# Surrogate-model predictions for materials that may not exist

Formula  Method  Remark  Conduction-band edge of In0.5Al0.5P above that of In0.125Al0.875As0.4375P0.5625 [eV]
In0.125Al0.875As0.4375P0.5625/In0.5Al0.5P on GaAs(001)  ML-HSE06 + SOC  this method failed a lab check  0.15